Estimated by a model fitted to DFT

compound	functional	remark	interfacial work of separation [J/m^2]
rock-salt ThSe (100) with a bcc Na (110) overlayer	ML-estimated r²SCAN+rVV10	-	0.4
columbite MgNb$_2$O$_6$ (100) with an orthorhombic Ir$_2$Si (001) overlayer	ML-estimated r²SCAN+rVV10	this method failed a lab check: work of separation	1.2
Pm-3m TaIr3(100) on Cmc21 Ca3Ti2O7(100)	ML-estimated r²SCAN+rVV10	this method failed a lab check: work of separation	2.9
orthorhombic RuSb$_2$ (110) with a fcc Cu (110) overlayer	ML-estimated r²SCAN+rVV10	this method failed a lab check: work of separation	2.3
orthorhombic P$_2$O$_5$ (100) with a hexagonal Be (0001) overlayer	ML-estimated r²SCAN+rVV10	this method failed a lab check: work of separation	0.4
Ce (111)/PdCoO$_2$ (01−12) interface	ML-estimated r²SCAN+rVV10	this method has passed no lab check, and failed one on pairs that react	3.4
hexagonal TiB$_2$ (0001) with a bcc W (110) overlayer	ML-estimated r²SCAN+rVV10	-	6.5
cubic TiW (111) [bcc (111)] with a tetragonal TiAl$_3$ (001) overlayer	ML-estimated r²SCAN+rVV10	-	3.9
Pa-3 ZnSe2(100) on P4/nmm BaHCl(001)	ML-estimated r²SCAN+rVV10	-	0.4
Pm-3m LaPb3(110) on I4/mmm Sr2ZnN2(110)	ML-estimated r²SCAN+rVV10	this method failed a lab check: work of separation	1.1
Lu2Ti2O7 (110)/Tl2PtCl6 (110) interface	ML-estimated r²SCAN+rVV10	-	0.5
cubic AlAs (110) with a cubic CoAl (110) overlayer	ML-estimated r²SCAN+rVV10	this method failed a lab check: work of separation	2